Estimated by a model fitted to DFT

{"formula": "c-In2O3", "case": "interstitial manganese atom neighboring nitrogen at the oxygen position", "xc": "ML-estimated DFT-HSE06", "binding energy Eb (EF at the CBM, positive if bound) [eV]": 0.93}